Approximate values from a learned model for possibly hypothetical materials (not simulated directly):

Compound & Symmetry & Theory & Highest zone-center longitudinal optical phonon frequency [cm^-1] \\
\hline
MgSiN2 & R-3m & ML-DFT (r2SCAN) & 901 \\
Al8Tl4GaTe16Au3 & I-42m & ML-r2SCAN+rVV10 & 364 \\
RhGaCr4S8 & F-43m & ML-DFT (r2SCAN) & 397 \\
GaVO3 & Cmcm & ML-r2SCAN+U & 762 \\
MnO(SeO4) & Pnma & ML-r2SCAN+U & 952 \\
Sr2SnGeN4 & Pmn21 & ML-DFT (r2SCAN) & 750 \\
AlGa2(NbO4)3 & C2 & ML-r2SCAN+U & 947 \\
ScF3 & P4/nmm & ML-DFT (r2SCAN) & 689 \\
CsC4O3N2H4I & P-1 & ML-DFT (r2SCAN) & 3368 \\
LiMnGe2O6 & C2/c & ML-r2SCAN+U & 911 \\
Ba2WO5 & Pnma & ML-DFT (r2SCAN) & 861 \\
Cs2NaGdHF5 & Amm2 & ML-DFT (r2SCAN) & 1059 \\